Al0.375Ga0.625P0.8125Sb0.1875/Al0.5Ga0.5As0.6875P0.3125 on GaAs(001) by ML-HSE06 + spin-orbit coupling (remark: this method failed a lab check) → electron barrier from the first layer into the second 0.12 eV
LaBaSbO5 (Pna21) by ML-hybrid DFT (HSE06) → electronic permittivity 3.68
O10H16ClN3 (Cc) by ML-r2SCAN+rVV10 → mean electron mass 2.26 m_e
ThAs2C (R-3m) by ML-DFT (r2SCAN) → shear modulus 36.0 GPa
ReI3(11-20) surface (R-3m) by ML-DFT (r2SCAN) → ionization energy 5.85 eV
VS2/ML SnS2 junction by ML-r2SCAN+rVV10 with HSE06 band edges (remark: this method failed a lab check) → electron barrier 0.61 eV
Ge(001) contacted by Nb3Te by ML-r2SCAN with HSE06 band edges (remark: this method failed a lab check) → electron barrier 0.57 eV
SrRh4As6 (C2/c) by ML-hybrid DFT (HSE06) → estimated band gap 0.00 eV